compound  symmetry  case  theory  E_vac − EF [eV]
HfAgGa2  P4/mmm  (101) surface  ML-DFT-r2SCAN  4.21